These calculated values have been blurred a little, so none is exact

Formula; Space group; System; Functional; Remark; Result
HfO2; Pca2_1; silicon–magnesium complex (SiHf–MgHf); approximate HSE; the host may rearrange around Mg_Hf–Si_Hf(0); transition level above valence band (0/-2) 2.14 eV
4H-SiC; P6_3mc; fluorine interstitial paired with vanadium replacing silicon; approximate HSE; -; transition level above valence band (+2/+1) 0.45 eV
AlN; -; silicon–scandium complex (SiAl–ScAl); approximate HSE; -; transition level above valence band (+1/0) 5.05 eV